A machine-learned model estimated all of the following values to approximate the stated functional; they are not calculations or measurements. Some random noise has been added.

At the ML-estimated HSE06 level, the binding energy (separated minus paired, all defects neutral) for SiGe, ordered as zinc blende (the real alloy is random) containing a single Cd atom replacing Si and the V_Ge defect as nearest neighbours is 1.7 eV.
Result for a single Ti interstitial bound to a vacant site bordered by two Ga in substitutional positions in germanium, ML-estimated HSE06 level, trap binding energy (last interstitial only, all species neutral, positive if trapped): 2.48 eV.
What does ML-estimated HSE06 give for the neutral-interstitial binding energy of the F interstitial bound to the Al4V complex in germanium? 3.1 eV.
The ML-estimated HSE06 data give the binding energy (energy released when two neutral defects form a neutral pair) for B on the Ge sublattice directly beside an interstitial Ni atom in Ge as 1.3 eV.
Method: ML-estimated HSE06; property: association energy (energy released on pairing, with all species neutral); structure: the B_Ge substitutional defect directly beside the Fe-on-Ge substitution in Ge (Fd-3m); value: -0.3 eV.
ML-estimated HSE06 | SiGe (F-43m) containing the Sb_Si substitutional defect and one Co atom in place of a host Ge atom as nearest neighbours (remark: all defects neutral) | pairwise binding energy | about 1.34 eV
With ML-estimated HSE06, the neutral-pair binding energy for As on the Si sublattice directly beside the N_i defect in SiGe, ordered as zinc blende (the real alloy is random) is 1.13 eV.
For a system consisting of an interstitial O atom added to a vacancy whose nearest neighbours include three Be in silicon, the ML-estimated HSE06 trapping energy (energy released when the neutral cluster binds one more neutral interstitial) is 2.4 eV.
Next is a single Li interstitial added to a vacancy with one B on neighbouring lattice sites in Si (remark: all defects neutral), where ML-estimated HSE06 puts the interstitial trapping energy at about 2.25 eV.
The value we adopt for the ML-estimated HSE06 pair binding energy (energy of the isolated neutral defects minus that of the neutral pair) of the O_Si substitutional defect adjacent to an extra Ta atom between lattice sites in silicon is 2.42 eV.
ML-estimated HSE06 sequential binding energy (energy with which the preformed neutral cluster holds one further neutral interstitial) for O at an interstitial site held at a vacancy whose nearest neighbours include two Be in silicon: 2.6 eV.
Our ML-estimated HSE06 estimate of the pair binding energy (neutral charge states, negative if unbound) for Li at an interstitial site immediately neighbouring one vanadium atom in place of a host Ge atom in SiGe is 0.8 eV.
ML-estimated HSE06 binding energy (separated minus paired, all defects neutral) for the nearest-neighbour pair of an interstitial W atom and Ta on the Si sublattice in SiGe: about 1.55 eV.
Question: For the first-neighbour pair formed by the Sr_Si substitutional defect and a single Zr atom replacing Si in SiGe, ordered as zinc blende (the real alloy is random) (remark: all defects neutral), what is the defect-defect binding energy in ML-estimated HSE06? Answer: about 0.9 eV.
The predicted binding energy (neutral pair relative to its separate neutral parts, positive if bound) for one Ru atom in place of a host Si atom and a single Cu atom replacing Si side by side in SiGe, ordered as zinc blende (the real alloy is random), using ML-estimated HSE06, is 0.37 eV.
